Estimates for ideal, clean interfaces

When Fm-3m Pt(100) on Pnma SrTa2O6(100) is calculated with ML-r²SCAN+rVV10 (remark: this method failed a lab check: work of separation), the work of separation per unit area is 1.1 J m⁻². We ran ML-r²SCAN+rVV10 on Al3Sc(111) on Sc2Si2O7(110) (thortveitite structure) (remark: this method failed a lab check: a work of adhesion's change between two substrates) and found that its interface separation energy is 0.91 J m⁻². We ran ML-r²SCAN+rVV10 on P6/mmm LaGa2(0001) on P6/mmm YGa2(11-20) and found that its work of separation per unit area is 2.78 J m⁻². We ran ML-r²SCAN+rVV10 on a film of Ag3Sn(021) (Pmmn) on TiB(001) (Pnma) and found that its work of separation per unit area is 2.55 J m⁻². When a film of IrO2(101) (P42/mnm) on PtSi(011) (Pnma) is calculated with ML-r²SCAN+rVV10, the work of separation per unit area is 2.9 J m⁻². We ran ML-r²SCAN+rVV10 on a film of CoGe2(110) (Cmce) on RbDyO2(10-14) (R-3m) (remark: this method failed a lab check: work of separation) and found that its work of separation per unit area is 0.98 J m⁻². When a film of HfS2(0001) (P-3m1) on AlPO4(0001) (P3121) is calculated with ML-r²SCAN+rVV10, the work of separation per unit area is 0.2 J m⁻². When a film of HfTe2(0001) (P-3m1) on RbSmO2(10-14) (R-3m) is calculated with ML-r²SCAN+rVV10 (remark: this method failed a lab check: work of separation), the work of separation per unit area is 0.48 J m⁻². We ran ML-r²SCAN+rVV10 on R-3m LiPb(10-11) on Pbcn W2C(010) and found that its work of separation per unit area is 2.62 J m⁻². When a film of Co2AlSi2(11-20) (P-3m1) on TbN(100) (Fm-3m) is calculated with ML-r²SCAN+rVV10 (remark: this method failed a lab check: work of separation), the work of separation per unit area is 1.72 J m⁻². When a film of CsS(010) (Immm) on ZnTiO3(0001) (R-3) is calculated with ML-r²SCAN+rVV10, the work of separation per unit area is 0.85 J m⁻². We ran ML-r²SCAN+rVV10 on a film of ThNi2(10-11) (P6/mmm) on NbAs(101) (I41md) and found that its work of separation per unit area is 2.95 J m⁻². We ran ML-r²SCAN+rVV10 on a film of Ti2Se(100) (Pnnm) on CaZn2As2(0001) (P-3m1) (remark: this method failed a lab check: work of separation) and found that its work of separation per unit area is 1.91 J m⁻². When the Ti-terminated TiB2(0001) (aluminium diboride structure)/Cu3Au(111) interface is calculated with ML-r²SCAN+rVV10 (remark: this method has passed no lab check, and failed one on pairs that react), the interface separation energy is 4.24 J m⁻². When a film of YCuO2(10-10) (P63/mmc) on Bi2O2Te(101) (I4/mmm) is calculated with ML-r²SCAN+rVV10, the work of separation per unit area is 0.63 J m⁻². We ran ML-r²SCAN+rVV10 on P6/mmm NbB2(10-11) on P63/mmc Ti2AlN(0001) and found that its work of separation per unit area is 4.69 J m⁻².